Learned estimates of DFT results for known or invented materials (not simulated directly):

With ML-DFT-r2SCAN, we obtain for PbAs2O6 (space group P-31m) (at a temperature of 300 K) a κL (isotopically pure) of 8.0 W/(m K).

Calculations on a CoIrOs3Pd3(201) slab (space group Pmmn) with ML-DFT-r2SCAN yield a work function of 5.14 eV.

Calculations on the GaP/ZnSe heterojunction (substrate: GaAs(001)) with ML-HSE06 with spin–orbit coupling (remark: this method failed a lab check) yield a valence band step from the second layer to the first layer of 0.57 eV.

With ML-r2SCAN+rVV10, we obtain for a NaSb(100) slab (space group P2_1/c) a γ_surf of 0.32 J/m^2.

With ML-DFT-r2SCAN, we obtain for an AuAl2 contact on Si(110) an interfacial energy of 1.07 J/m^2.

With ML-r2SCAN+rVV10, we obtain for the point defect V_S (q = 0) in ordered PbSe0.75S0.25 (space group P-1) (S-rich) an E_f of 2.56 eV.

With ML-DFT-r2SCAN, we obtain for Mg20Zr3AlCr12Sn4 (space group Pmmn) a bulk modulus B0 of 61 GPa.

Calculations on a MoIr contact on ZnTe(001) with ML-DFT-r2SCAN yield an interfacial energy of 1.56 J/m^2.